Machine-learning estimates, not calculations

estimated HSE06 predicts that a nearest-neighbor pair of a vacant boron site and nitrogen substituting for boron in bulk hexagonal BN has a fixed-charge binding energy (q = -3) of 0.94 eV.

estimated HSE06 predicts that an extra, interstitial Li atom beside a Fe atom occupying a Zr site in monoclinic ZrO2 (P21/c) has a binding energy at E_F = the conduction band's bottom of 0.79 eV.

ML-estimated HSE06 gives Mo at a site normally held by Ga paired with Mo on the Ga sublattice at nearest-neighbour distance in beta-Ga2O3 (C2/m) a binding energy (positive if they attract) (Mo_Ga(0) + Mo_Ga(0) → Mo_Ga–Mo_Ga(0)) of 0.19 eV.

estimated HSE06 predicts that a single In atom replacing W adjacent to C substituting for W in bulk 2H-WS2 has a fixed-charge binding energy (q = -2) of 0.49 eV.